Formula & Theory & Free energy of segregation to grain boundaries [eV] \\
\hline
Mo alloyed with Ba (T = 800 K) & ML-r2SCAN meta-GGA & -2.5 \\
Cu alloyed with In (T = 550 K) & ML-r2SCAN meta-GGA & -0.6 \\
Cd solute in hcp Co at 750 K & ML-r2SCAN meta-GGA & -0.6 \\
Rh alloyed with Ta (T = 850 K) & ML-r2SCAN meta-GGA & -0.2 \\
Tc in Ti at 600 K & ML-r2SCAN meta-GGA & -0.4 \\
Cu alloyed with As (T = 450 K) & ML-r2SCAN meta-GGA & -0.6 \\
Pd alloyed with Ir (T = 500 K) & ML-r2SCAN meta-GGA & -0.1 \\
Au alloyed with I (T = 900 K) & ML-r2SCAN meta-GGA & -0.6 \\
Cd in Cu at 450 K & ML-r2SCAN meta-GGA & -0.5 \\
Re in Cu at 450 K & ML-r2SCAN meta-GGA & -0.3 \\
Ti alloyed with H (T = 500 K) & ML-r2SCAN meta-GGA & 0.0 \\
Pt alloyed with Mn (T = 400 K) & ML-r2SCAN meta-GGA & 0.1 \\
Ru alloyed with Ga (T = 650 K) & ML-r2SCAN meta-GGA & -0.5 \\
Au alloyed with F (T = 900 K) & ML-r2SCAN meta-GGA & -0.4 \\
Ta alloyed with O (T = 550 K) & ML-r2SCAN meta-GGA & -1.4 \\
Ni alloyed with Au (T = 850 K) & ML-r2SCAN meta-GGA & -0.6 \\
Mg in Cu at 900 K & ML-r2SCAN meta-GGA & -0.4 \\
Ni alloyed with Rh (T = 850 K) & ML-r2SCAN meta-GGA & -0.2 \\
Al alloyed with Mg (T = 900 K) & ML-r2SCAN meta-GGA & -0.3 \\
Cu alloyed with Mg (T = 850 K) & ML-r2SCAN meta-GGA & -0.4 \\
Al alloyed with Nb (T = 650 K) & ML-r2SCAN meta-GGA & -0.4 \\
Br in Cu at 850 K & ML-r2SCAN meta-GGA & -1.1 \\
La solute in hcp Co at 600 K & ML-r2SCAN meta-GGA & -1.8 \\
Cu alloyed with N (T = 450 K) & ML-r2SCAN meta-GGA & -0.7 \\
Mn solute in hcp Co at 600 K & ML-r2SCAN meta-GGA & -0.2 \\
Au alloyed with Ba (T = 600 K) & ML-r2SCAN meta-GGA & -1.6 \\
W alloyed with Sn (T = 450 K) & ML-r2SCAN meta-GGA & -1.5 \\
Mo alloyed with Ti (T = 600 K) & ML-r2SCAN meta-GGA & -0.1 \\
Cr in Cu at 650 K & ML-r2SCAN meta-GGA & -0.3 \\
Ni alloyed with La (T = 750 K) & ML-r2SCAN meta-GGA & -2.2 \\
Ir alloyed with Cd (T = 700 K) & ML-r2SCAN meta-GGA & -0.8 \\
Ag alloyed with Mg (T = 900 K) & ML-r2SCAN meta-GGA & -0.1 \\